Properties predicted by machine learning (not calculations).

ML-r²SCAN+rVV10 run on Na2La5Nd5Se8S8 in I-4, temperature: 300 finished: directionally averaged lattice thermal conductivity κl at room temperature for a monoisotopic composition (Peierls–Boltzmann equation, r2SCAN) = 1.49 W/(m·K)
ML-r²SCAN run on AlIn3Te3S2 in Cc finished: directionally averaged lattice thermal conductivity κl at room temperature for a monoisotopic composition (Peierls–Boltzmann equation, r2SCAN) = 2.11 W/(m·K)
ML-r²SCAN+rVV10 run on Fr2HgSe2 in Pbam, at 300 K finished: lattice thermal conductivity without isotope scattering = 0.47 W/(m·K)
ML-r²SCAN+rVV10 run on Cs2K3In3Sb10 in P42/mnm, at 300 K finished: lattice thermal conductivity without isotope scattering = 0.60 W/(m·K)
ML-r²SCAN run on CaPa2CO4 in R-3m finished: directionally averaged lattice thermal conductivity κl at room temperature for a monoisotopic composition (Peierls–Boltzmann equation, r2SCAN) = 7.2 W/(m·K)
ML-r²SCAN+rVV10 run on Al7S10 in R32 finished: directionally averaged lattice thermal conductivity κl at room temperature for a monoisotopic composition (Peierls–Boltzmann equation, r2SCAN) = 5.5 W/(m·K)
ML-r²SCAN+rVV10 run on BaS9 in P1 finished: directionally averaged lattice thermal conductivity κl at room temperature for a monoisotopic composition (Peierls–Boltzmann equation, r2SCAN) = 0.59 W/(m·K)
ML-r²SCAN+rVV10 run on AuInSe2 in Ibam, temperature: 300 finished: directionally averaged lattice thermal conductivity κl at room temperature for a monoisotopic composition (Peierls–Boltzmann equation, r2SCAN) = 2.22 W/(m·K)
ML-r²SCAN run on Cr6Ga3BiO15 in Pnnm, temperature: 300 finished: directionally averaged lattice thermal conductivity κl at room temperature for a monoisotopic composition (Peierls–Boltzmann equation, r2SCAN) = 7.5 W/(m·K)
ML-r²SCAN run on double perovskite Sr2LaBiO6, T/K = 300 finished: lattice thermal conductivity without isotope scattering = 2.05 W/(m·K)
ML-r²SCAN+rVV10 run on CaSnSe2 in P4/nmm, T/K = 300 finished: lattice thermal conductivity without isotope scattering = 2.61 W/(m·K)
ML-r²SCAN run on MgPNS2 in I-4, temperature: 300 finished: directionally averaged lattice thermal conductivity κl at room temperature for a monoisotopic composition (Peierls–Boltzmann equation, r2SCAN) = 7.7 W/(m·K)